Surrogate-model predictions

crystal & case & functional & binding energy (positive if they attract) (Al_Hf(0) + Na_i(+1) → Al_Hf–Na_i(+1)) [eV] \\
\hline
monoclinic HfO2 & complex of an Al atom occupying a Hf site and a Na interstitial & surrogate HSE06 & 0.84 \\